{"compound": "Sr2MnCo2Ir2N4", "space_group": "Pmmm", "method": "ML-DFT (r2SCAN)", "LSPR quality factor −ε′/ε″ (λ = 633 nm)": 0.08}
{"compound": "Ta3W2B6", "space_group": "Cmmm", "method": "ML-DFT (r2SCAN)", "LSPR quality factor −ε′/ε″ (λ = 633 nm)": 0.23}